Surrogate-model predictions

ML-r2SCAN+rVV10 run on rock-salt ThGe (100) on top of hexagonal Zn (0001) finished: separation work = 1.49 J/m²
ML-r2SCAN+rVV10 run on Nb(110) on Nb-ended Nb2AlC(0001) (211 MAX structure) (remark: this method has passed no lab check, and failed one on pairs that react) finished: ideal work of separation (W_sep) = 5.11 J/m²